Machine-learning estimates, not calculations

ML-estimated r²SCAN gives diffusion of the Sr_Ge-V_Ge complex in diamond-cubic Ge (2+ charge state) a migration barrier of 2.05 eV.
ML-predicted r²SCAN gives diffusion of the B_Ti-V_Ti complex in rock-salt TiN a migration barrier of 3.09 eV.
ML-r²SCAN predicts that sulfur diffusing interstitially in zinc-blende CdTe (neutral charge state) has a migration barrier of 0.56 eV.
surrogate r²SCAN predicts that copper diffusing interstitially in rock-salt MgO (neutral charge state) has a migration barrier of 0.32 eV.
ML-r²SCAN gives O migration by the interstitial mechanism in SiC [F-43m] (3C, charge -2) a migration barrier of 2.89 eV.
surrogate HSE06 gives diffusion of the S_Te-V_Te complex in zinc-blende ZnTe (2+ charge state) a migration barrier of 1.42 eV.
surrogate r²SCAN gives ruthenium diffusing interstitially in diamond-cubic Si (1+ charge state) a migration barrier of 0.85 eV.
ML-predicted r²SCAN predicts that aluminum diffusing interstitially in monoclinic ZrO2 (1+ charge state) has a migration barrier of 2.44 eV.
ML-r²SCAN gives diffusion of the Mo_Ca-V_Ca complex in fluorite-type CaF2 (2- charge state) a migration barrier of 2.32 eV.
surrogate HSE06 predicts that diffusion of the Fe_Ti-V_Ti complex in anatase TiO2 (4- charge state) has a migration barrier of 2.19 eV.
ML-predicted HSE06 gives ruthenium diffusing interstitially in zinc-blende BN (neutral charge state) a migration barrier of 2.14 eV.
surrogate HSE06 gives nitrogen diffusing interstitially in cuprite Cu2O (1- charge state) a migration barrier of 1.18 eV.
surrogate r²SCAN gives nitrogen diffusing interstitially in zinc-blende GaP (2- charge state) a migration barrier of 1.38 eV.
ML-estimated r²SCAN gives Sb migration by the interstitial mechanism in AlAs [F-43m] (zinc-blende, charge +1) a migration barrier of 0.99 eV.
estimated r²SCAN predicts that vanadium diffusing interstitially in hexagonal La2O3 (1+ charge state) has a migration barrier of 1.23 eV.
estimated r²SCAN predicts that diffusion of the Ga_Si-V_Si complex in fluorite-type CoSi2 has a migration barrier of 1.93 eV.
ML-predicted r²SCAN gives diffusion of the In_Hf-V_Hf complex in monoclinic HfO2 (5- charge state) a migration barrier of 2.27 eV.
ML-predicted r²SCAN gives arsenic diffusing interstitially in zircon-type HfSiO4 (5+ charge state) a migration barrier of 1.4 eV.
ML-HSE06 gives Co migration by the interstitial mechanism in Ga2O3 [C2/m] (β-phase, charge +2) a migration barrier of 0.39 eV.
surrogate r²SCAN gives diffusion of the Ta_B-V_B complex in zinc-blende BAs (2+ charge state) a migration barrier of 3.98 eV.
ML-predicted r²SCAN predicts that diffusion of the Mn_N-V_N complex in rock-salt ZrN has a migration barrier of 3.88 eV.
ML-r²SCAN gives zirconium diffusing interstitially in zinc-blende InP (2+ charge state) a migration barrier of 1.46 eV.
ML-r²SCAN gives bismuth diffusing interstitially in wurtzite ZnO (1+ charge state) a migration barrier of 0.84 eV.
ML-estimated r²SCAN gives diffusion of the Ba_Ni-V_Ni complex in fluorite-type NiSi2 a migration barrier of 3.62 eV.
surrogate r²SCAN gives palladium diffusing interstitially in zinc-blende GaSb (1+ charge state) a migration barrier of 0.2 eV.
surrogate r²SCAN gives diffusion of the Co_C-V_C complex in diamond-cubic C (1- charge state) a migration barrier of 7.59 eV.
ML-predicted r²SCAN predicts that copper diffusing interstitially in α-quartz SiO2 (2+ charge state) has a migration barrier of 0.15 eV.
ML-HSE06 gives diffusion of the C_As-V_As complex in zinc-blende GaAs (neutral charge state) a migration barrier of 2.62 eV.
estimated HSE06 gives S migration by the interstitial mechanism in LaAlO3 [R-3c] (rhombohedral, charge +2) a migration barrier of 1.98 eV.
ML-predicted r²SCAN gives diffusion of the C_W-V_W complex in bcc W a migration barrier of 1.92 eV.
ML-r²SCAN predicts that W migration by the vacancy mechanism in GaN [P63mc] (wurtzite, on Ga's site, paired with a vacancy of Ga, charge -2) has a migration barrier of 2.94 eV.
surrogate r²SCAN predicts that platinum diffusing interstitially in bulk 2H-MoS2 (2+ charge state) has a migration barrier of 1.16 eV.